| Compound | Space group | System | Theory | Remark | Result |
|---|---|---|---|---|---|
| amorphous 45.6Al2O3–29.8Nb2O5–24.6ZrO2 (mol%) | - | - | ML-r2SCAN+rVV10 | a learned potential made the glass | elastic modulus (E) 121 GPa |
| AgSmTe2 | R-3m | at 300 K | ML-r2SCAN+rVV10 | - | κ_lat without phonon-isotope scattering 0.81 W/(m·K) |
| amorphous Zr0.8Tm0.2O1.9 on GaAs | - | - | ML-r2SCAN with hybrid band edges | a learned potential made the glass; this method failed a lab check; 4f levels left out | conduction band discontinuity (Zr0.8Tm0.2O1.9 relative to GaAs) 1.64 eV |
| Mg2Ti2IrAu | P-3 | - | ML-r2SCAN meta-GGA | - | intraband plasma frequency 2.37 eV |
| Ag5Si2S2 | C2/m | - | ML-r2SCAN meta-GGA | - | ΔH_f -0.10 eV atom⁻¹ |
| AlAsP (P fraction 0.3125)/InGaP (In fraction 0.375) interface, pseudomorphic on Al0.125Ga0.875P(001) | - | - | ML-HSE06+SOC | this method failed a lab check | ΔE_c (In0.375Ga0.625P relative to AlAs0.6875P0.3125) 0.42 eV |
| Sr6Si2PbO12 | Fm-3m | absolute temperature 300 K | ML-r2SCAN meta-GGA | - | κ_lat without phonon-isotope scattering 2.70 W/(m·K) |
| K8Li8Hf3ThTe16 | P21/c | - | ML-r2SCAN+rVV10 | - | effective mass of electrons 1.79 m0 |
| AlGaAs (Al fraction 0.8125)/InGaAs (In fraction 0.0625) interface, pseudomorphic on GaAs(110) | - | - | ML-HSE06+SOC | this method failed a lab check | ΔE_c (In0.0625Ga0.9375As relative to Al0.8125Ga0.1875As) -0.26 eV |
| Cu2MgSiTeSe3 | Cm | point defect Na_Mg | ML-HSE06 hybrid DFT | further charges may be stable | (−1/0) CTL above the VBM 0.06 eV |
| In0.25Ga0.75As0.5Sb0.5/Al0.9375Ga0.0625As0.3125Sb0.6875 interface, pseudomorphic on InP(001) | - | - | ML-HSE06+SOC | this method failed a lab check | ΔE_v (In0.25Ga0.75As0.5Sb0.5 relative to Al0.9375Ga0.0625As0.3125Sb0.6875) 0.29 eV |
| Fd-3m Ge(111)/R-3m Cs2O(10-14) heterointerface | - | - | ML-r2SCAN+rVV10 with HSE06 band edges | - | ΔE_v (Ge relative to Cs2O) 0.98 eV |